# Output of a DFT surrogate for known or invented materials (not first-principles results)

* Ta3Ir in contact with a-Al2O3, with 7 O/nm² at the interface: ML-r²SCAN (remark: a learned potential made the glass) unrelaxed work of separation 2.3 J/m²
* BaY in contact with a-Al2O3, with 4.5 O/nm² at the interface: ML-r²SCAN (remark: a learned potential made the glass) unrelaxed work of separation 2.7 J/m²
* Re3Sn in contact with a-ZrO2: ML-r²SCAN (remark: a learned potential made the glass) unrelaxed work of separation 0.5 J/m²
* largely disordered VZr in contact with a-HfO2: ML-r²SCAN (remark: a learned potential made the glass) unrelaxed work of separation 4.0 J/m²
* crystalline Zr3Sr on amorphous Al2O3: ML-r²SCAN (remark: a learned potential made the glass) unrelaxed work of separation 3.6 J/m²
* AuZr in contact with a-SiO2: ML-r²SCAN (remark: a learned potential made the glass) unrelaxed work of separation 1.4 J/m²
* crystalline AuTc in contact with a-ZrO2: ML-r²SCAN (remark: a learned potential made the glass) unrelaxed work of separation 1.5 J/m²
* IrW on amorphous Al2O3: ML-r²SCAN (remark: a learned potential made the glass) unrelaxed work of separation 2.3 J/m²
* PtTi3 in contact with a-Al2O3, with 2 O/nm² at the interface: ML-r²SCAN (remark: a learned potential made the glass) unrelaxed work of separation 3.3 J/m²
* AuBa in contact with a-Al2O3, with 2 O/nm² at the interface: ML-r²SCAN (remark: a learned potential made the glass) unrelaxed work of separation 2.0 J/m²
* crystalline ScTa on amorphous HfO2 with 2 O/nm² between them: ML-r²SCAN (remark: a learned potential made the glass) unrelaxed work of separation 4.1 J/m²
* crystalline MoZrN2 in contact with a-HfSiO4: ML-r²SCAN (remark: a learned potential made the glass) unrelaxed work of separation 1.6 J/m²
* Zr3Pb in contact with a-HfO2: ML-r²SCAN (remark: a learned potential made the glass) unrelaxed work of separation 2.4 J/m²
* SbAl in contact with a-Al2O3: ML-r²SCAN (remark: a learned potential made the glass) unrelaxed work of separation 1.5 J/m²
* Hf3Pd in contact with a-HfSiO4: ML-r²SCAN (remark: a learned potential made the glass) unrelaxed work of separation 2.8 J/m²
* Os3Al in contact with a-HfO2, with 4.5 O/nm² at the interface: ML-r²SCAN (remark: a learned potential made the glass) unrelaxed work of separation 3.0 J/m²
* Mg3La in contact with a-Al2O3: ML-r²SCAN (remark: a learned potential made the glass) unrelaxed work of separation 2.0 J/m²
* Pt3Cu on amorphous SiO2: ML-r²SCAN (remark: a learned potential made the glass) unrelaxed work of separation 0.5 J/m²
* Zr3Hf in contact with a-ZrO2: ML-r²SCAN (remark: a learned potential made the glass) unrelaxed work of separation 4.2 J/m²
* crystalline Nb3VN4 on amorphous Al2O3 with 2 O/nm² between them: ML-r²SCAN (remark: a learned potential made the glass) unrelaxed work of separation 2.6 J/m²
* LaTi in contact with a-HfO2, with 4.5 O/nm² at the interface: ML-r²SCAN (remark: a learned potential made the glass) unrelaxed work of separation 3.5 J/m²
* crystalline W3Tc in contact with a-ZrO2: ML-r²SCAN (remark: a learned potential made the glass) unrelaxed work of separation 2.9 J/m²
* largely disordered Zn3Ir in contact with a-ZrO2: ML-r²SCAN (remark: a learned potential made the glass) unrelaxed work of separation 1.5 J/m²
* TaSi in contact with a-ZrO2, with 2 O/nm² at the interface: ML-r²SCAN (remark: a learned potential made the glass) unrelaxed work of separation 3.0 J/m²
* trichromium silicide in contact with a-ZrO2: ML-r²SCAN (remark: a learned potential made the glass) unrelaxed work of separation 2.4 J/m²
* Ru3Mn in contact with a-HfO2, with 4.5 O/nm² at the interface: ML-r²SCAN (remark: a learned potential made the glass) unrelaxed work of separation 2.3 J/m²
* crystalline Hf3AlN4 in contact with a-Al2O3: ML-r²SCAN (remark: a learned potential made the glass) unrelaxed work of separation 1.6 J/m²
* crystalline Hf3TiN4 in contact with a-HfSiO4: ML-r²SCAN (remark: a learned potential made the glass) unrelaxed work of separation 0.9 J/m²
* Co3Ga on amorphous Al2O3: ML-r²SCAN (remark: a learned potential made the glass) unrelaxed work of separation 1.0 J/m²
* Sn3Ru in contact with a-Al2O3: ML-r²SCAN (remark: a learned potential made the glass) unrelaxed work of separation 0.3 J/m²
* Zr3Ba in contact with a-Al2O3: ML-r²SCAN (remark: a learned potential made the glass) unrelaxed work of separation 2.2 J/m²
* Y3Cd in contact with a-ZrO2: ML-r²SCAN (remark: a learned potential made the glass) unrelaxed work of separation 4.4 J/m²